Estimated by a model fitted to DFT

{"compound": "Fm-3m Cu(100) on I4/m Nb4N5(100)", "method": "ML-r²SCAN+rVV10", "ideal work of separation (W_sep) [J/m^2]": 2.1}